# A fitted model's guesses for materials that may not exist

Calculations on the (001) surface of Ru₂Rh intermetallic (Cmcm) with ML-RPBE yield an adsorption energy of OH by RPBE of 0.1 eV.

With ML-r²SCAN with HSE06's shift, we obtain for a-Si₂₈.₄Ca₁₀W₁.₆O₃₇.₂N₂₂.₈ (remark: a learned potential made the glass; this method failed a lab check) a predicted Tauc gap of 4.6 eV.

With ML-r²SCAN+rVV10, we obtain for trichlorosulfonium tetrachloroaluminate (P1) a hole mass of 10 m_e.

Calculations on Sr₃Mg₇Sn₄ intermetallic (C2/m) with ML-r²SCAN+rVV10 yield a plasma frequency of 2.2 eV.

Calculations on plutonium thallium mercury fluoride (Pu₂Tl₆HgF₂₂) (Fdd2) with ML-r²SCAN yield a bulk modulus of 43 GPa.

With ML-HSE06, we obtain for a (001)-oriented lead metavanadate surface (C2/m) (from the bulk band edges) an ionization energy of 6.4 eV.

Calculations on Sr₂Ni₄AsPN₂ (R3̄m) with ML-r²SCAN yield a bulk modulus of 114 GPa.

With ML-r²SCAN+rVV10, we obtain for CuGaTeS (Cc) a predicted band gap of 1.0 eV.

With ML-r²SCAN, we obtain for a neutral missing C atom in Ti₂CZn (P6₃/mmc) (C-rich) a formation energy of 3.1 eV.

Calculations on the (100) surface of francium thallium chloride (FrTlCl₃) (Fm3̄m) with ML-r²SCAN+rVV10 yield a surface energy of 0.2 J/m².

Calculations on La₉Al₄Ga₉Ag₃ intermetallic (P4/mmm) with ML-r²SCAN yield a phonon-limited resistivity at 300 K of 115 μΩ cm.

With ML-r²SCAN+rVV10, we obtain for Hg4Sn2TeS3Cl8 (Pm) a shear modulus of 9 GPa.

With ML-r²SCAN, we obtain for a-Si₂₇Ta₅.₅Al₂.₁O₅₄.₃N₁₁.₁ (remark: a learned potential made the glass) a formation energy of -2.5 eV/atom.

Calculations on Os₄C₃N (R3̄m) with ML-r²SCAN (remark: without LO-TO splitting) yield a highest zone-center phonon of 732 cm⁻¹.

With ML-HSE06, we obtain for interstitial B in KPbB₅O₉ (P2₁/c) (remark: further charges may be stable) a transition level above valence band (0/-1) of 4.4 eV.

With ML-r²SCAN+rVV10, we obtain for hexagonal PbI₂ (0001) [4H polytype] grown on trigonal MgAl₂C₂ (101̄1) (remark: this method failed a lab check) a work of separation of 0.2 J/m².